Machine-learning estimates, not calculations

compound & functional & remark & work of separation [J m⁻²] \\
\hline
cubic ZnSe(110) with a cubic LaS(100) overlayer & ML-estimated r2SCAN+rVV10 & this method failed a lab check: work of separation & 0.87 \\
tetragonal K₂UO₄(001) with a tetragonal CuMnAs(001) overlayer & ML-estimated r2SCAN+rVV10 & this method failed a lab check: work of separation & 0.43 \\
tetragonal Sr₂ZnN₂(001) with a tetragonal Zr₅Te₄(110) overlayer & ML-estimated r2SCAN+rVV10 & this method failed a lab check: work of separation & 1.2 \\
tetragonal La₂O₂Te(103) with a tetragonal AgAlSe₂(101) overlayer & ML-estimated r2SCAN+rVV10 & - & 0.75 \\
rhombohedral Sb₂TeSe₂(0001) with an AlB2-type YSi₂(112̄0) overlayer & ML-estimated r2SCAN+rVV10 & this method failed a lab check: work of separation & 0.53 \\
Tl(0001) on W2B(101) (CuAl2 structure) & ML-estimated r2SCAN+rVV10 & this method has passed no lab check, and failed one on pairs that react & 2.03 \\
Pm-3m PdCu3(100) on Fm-3m Cs2TeBr6(100) & ML-estimated r2SCAN+rVV10 & this method failed a lab check: work of separation & 0.36 \\
hexagonal Hf(0001) with an α-Po(100) overlayer & ML-estimated r2SCAN+rVV10 & - & 2.7 \\